Estimated by a model fitted to DFT

ML-predicted HSE06 predicts that the As-Ta pair (As_Sr–Ta_Ti) in tetragonal SrTiO₃ (remark: shallow levels aren't counted) has a (0/-2) defect level above the top of the valence band of 3.32 eV.
ML-predicted HSE06 gives the Be-Cl pair (Be_Al–Clᵢ) in wurtzite AlN (remark: shallow levels aren't counted) a (-1/-2) defect level above the top of the valence band of 4.12 eV.
surrogate HSE06 predicts that the Sc-Zr pair (Sc_Si–Zr_Si) in quartz (SiO₂) (space group P3₂21) has a binding energy of the complex (Sc_Si⁻¹ + Zr_Si⁰ → (Sc_Si-Zr_Si)⁻¹, positive = bound) of -0.18 eV.
ML-estimated HSE06 predicts that the S-Ta pair (S_As–Ta_Ga) in ZB GaAs has a binding energy of the complex (neutral defects, positive = bound) of 0.38 eV.
ML-HSE06 predicts that the Ag-Mg pair (Ag_Ge–Mg_Ge) in argutite (GeO₂) (remark: shallow levels aren't counted) has a (-2/-3) defect level above the top of the valence band of 1.9 eV.
ML-predicted HSE06 predicts that the In-La pair (In_Hf–La_Hf) in ferroelectric orthorhombic HfO₂ has a binding energy of the complex (In_Hf⁰ + La_Hf⁰ → (In_Hf-La_Hf)⁰, positive = bound) of 0.91 eV.
ML-HSE06 predicts that the H-Be pair (H_C–Beᵢ) in 4H-SiC has a binding energy of the complex (H_C⁻¹ + Beᵢ⁺¹ → (H_C-Beᵢ)⁰, positive = bound) of 3.68 eV.
ML-estimated r2SCAN predicts that vacancy-assisted diffusion of substitutional Co on Si sites in diamond-cubic Si (space group Fd3̄m) (q = 0) has a migration barrier of 1.12 eV.
estimated HSE06 gives the O-Ti pair (O_N–Ti_B) in h-BN (space group P6₃/mmc) a binding energy of the complex (Fermi energy at mid-gap, positive = bound) of 1.21 eV.
ML-HSE06 gives the Fe-O pair (Feᵢ–Oᵢ) in c-In₂O₃ (remark: shallow levels aren't counted) a (+3/+2) defect level above the top of the valence band of 0.58 eV.
surrogate HSE06 predicts that the Y-vacancy pair (Y_Zn–V_Zn) in zincite (ZnO) has a binding energy of the complex (Y_Zn⁺¹ + V_Zn⁻¹ → (Y_Zn-V_Zn)⁰, positive = bound) of 0.95 eV.
surrogate HSE06 predicts that the Ni-O pair (Niᵢ–Oᵢ) in monoclinic Ga₂O₃ has a binding energy of the complex (Niᵢ⁰ + Oᵢ⁰ → (Niᵢ-Oᵢ)⁰, positive = bound) of 1.7 eV.